Learned estimates of DFT results for known or invented materials.

When the B-type pentoxide-structured niobium pentoxide (110)–scandium(0001) interface is calculated with ML-r²SCAN+rVV10 (remark: this method failed a lab check), the interfacial cleavage energy is 3.94 J/m2. We ran ML-r²SCAN+rVV10 with HSE06 band edges on potassium hexachloropalladate(IV) (110) (Fm-3m) with a hafnium oxide (10-1) (P2₁/c) overlayer and found that its hole barrier from HfO₂ into K₂PdCl₆ is 0.77 eV. When ordered K₀.₅Na₀.₅Ag₂VTe₄ [P-1, triclinic] is calculated with ML-r²SCAN+rVV10, without spin-orbit coupling, averaged at 300 K, over all directions, the ⟨m_h*⟩ is 0.83 m_e. We ran ML-DFT-r2SCAN on NbZn3 on ZnTe(001) and found that its interfacial energy is 1.08 J/m2. When SiO₂/HfO₂ (amorphous, oxide dipole layer with Nd/Li = 50/50, Nd + Li dose: 3.6×10¹⁴ atoms/cm²) is calculated with ML-DFT-r2SCAN (remark: a learned potential made the glass; this method failed a lab check; the HfO2 is largely crystalline), the threshold voltage shift ΔV_th is -0.751 V. We ran ML-DFT-HSE06 on Zn₂MoSiN₄ [Pc, monoclinic] and found that its predicted E_gap is 1.23 eV. When a neutral Te vacancy in SnIn2Te4 [R-3m] (Te-rich) is calculated with ML-r²SCAN+rVV10, the defect formation enthalpy ΔH_f is 1.46 eV. We ran ML-DFT-r2SCAN on RaYBe₂HgF₁₁ [Pa-3, cubic] and found that its isotopically pure average lattice thermal conductivity at 300 K (r2SCAN, BTE) is 1.00 W/(m K). When Y₁₂Si₅S₂₈ [P1, triclinic] is calculated with ML-DFT-r2SCAN, the conduction-band effective mass is 2.11 m_e. We ran ML-DFT-r2SCAN on a neutral O vacancy in Ca3Ga2O6 [R3c] (O-rich) and found that its defect formation enthalpy ΔH_f is 4.34 eV. When Ti_Al in ordered AlSb₀.₇₅As₀.₂₅ [P-43m, cubic] is calculated with ML-r²SCAN+rVV10 with HSE06 band edges (remark: further charges may be stable), the acceptor ionization energy (0/−1) is 1.10 eV. We ran ML-r²SCAN+rVV10 on Ba₁₂Te₁₀SeS [C2/m, monoclinic] and found that its bulk modulus is 33.6 GPa. When Cu₅Pt₁₂O₈N₈(0 0 1) [P2/m, monoclinic] is calculated with ML-r²SCAN+rVV10, the electron work function is 6.02 eV. We ran ML-DFT-r2SCAN on GaMn₁₄Cu [P4/mmm, tetragonal] and found that its predicted E_gap is 0.00 eV. When K₄TaO₄ [P2/c, monoclinic] is calculated with ML-DFT-r2SCAN, the bulk modulus is 22.5 GPa. We ran an ML model of the study of a defect (r²SCAN, against HSE06's band edges) on Geᵢ in Ca₂Ge₇O₁₆ [P-4b2, tetragonal] (remark: further charges may be stable) and found that its ΔE_f of the defect at midgap under optimal growth conditions for its formation is 0.28 eV. We ran ML-RPBE on Ni₆RhZn₂(2 0 -1) [C2/m, monoclinic] and found that its H adsorption energy (RPBE) is -0.49 eV. We ran ML-r²SCAN+rVV10 on Ag₂MgSiTe₄ [Pc, monoclinic] and found that its elastic shear modulus is 13.2 GPa. We ran ML-r²SCAN+U on FeAs3O6 [Cmc21] and found that its conduction-band effective mass is 17.0 m_e. When a Zn₀.₈₇₅Cd₀.₁₂₅Se/Hg₀.₅Mg₀.₅S heterostructure on Ge(001) is calculated with ML-HSE06 + SOC (remark: this method failed a lab check), the electron barrier from Zn₀.₈₇₅Cd₀.₁₂₅Se into Hg₀.₅Mg₀.₅S is -0.71 eV. When HfHoC(01-13) [P3m1, trigonal] is calculated with ML-DFT-r2SCAN, the surface energy σ is 1.56 J/m2. We ran ML-r²SCAN and PBEsol+U on Bi₃In₅S₁₂ [P2₁/m, monoclinic] and found that its ε_s is 47.0. We ran ML-r²SCAN+rVV10 on amorphous Ti64Hf36 oxide (remark: a learned potential made the glass) and found that its energy of formation from the elements is -3.46 eV/atom. We ran ML-HSE06 + SOC on In0.1875Al0.8125As0.3125P0.6875/In0.0625Ga0.9375As0.4375P0.5625 on GaAs(001) (remark: this method failed a lab check) and found that its hole barrier from In₀.₁₈₇₅Al₀.₈₁₂₅As₀.₃₁₂₅P₀.₆₈₇₅ into In₀.₀₆₂₅Ga₀.₉₃₇₅As₀.₄₃₇₅P₀.₅₆₂₅ is -0.54 eV.